Learned estimates of DFT results

The (01-15) surface of Cu3AlP2 (R3m) was studied in ML-RPBE, where its RPBE-calculated nitrogen adsorption energy ΔE_N* equals 0.51 eV. Within ML-r²SCAN with HSE06 band edges, Sc3FeC4 on H-terminated diamond(001) (remark: this method failed a lab check) is found to have an n-type barrier height of 4.59 eV.